1. C<sub>9</sub>H<sub>13</sub>NO<sub>6</sub>S (P2<sub>1</sub>): ML-HSE06 optical dielectric constant 2.5
2. CaPbO<sub>4</sub> (P-1): ML-HSE06 optical dielectric constant 4.2
3. Cs3RbMo2O8 (P-3m1): ML-r2SCAN and PBEsol+U optical dielectric constant 2.8
4. Ba<sub>2</sub>Sn<sub>3</sub>GeO<sub>10</sub> (Pmn2<sub>1</sub>): ML-HSE06 optical dielectric constant 3.6
5. CoAlSe<sub>3</sub> (R3m): ML-r2SCAN and r2SCAN+rVV10 optical dielectric constant 11
6. Ga2Ge2O7 (P2/m): ML-r²SCAN electronic part of the relative permittivity at the r²SCAN level 3.5
7. Na7Si8O22(O2) (C2/m): ML-HSE06 optical dielectric constant 2.2
8. AgCrO<sub>2</sub>F<sub>2</sub> (P2<sub>1</sub>/m): ML-HSE06 optical dielectric constant 5.4
9. Ca2SbRhO6 (Pc): ML-HSE06, on the structure from r2SCAN optical dielectric constant 4.8
10. Ca<sub>3</sub>B<sub>2</sub>S<sub>6</sub> (P31m): ML-HSE06 optical dielectric constant 4.1
11. PbWO<sub>4</sub> (lead tungstate) (P2<sub>1</sub>3): ML-r2SCAN+U and HSE06 optical dielectric constant 3.8
12. SrHf(BO<sub>3</sub>)<sub>2</sub> (P-31c): ML-r²SCAN electronic part of the relative permittivity at the r²SCAN level 3.1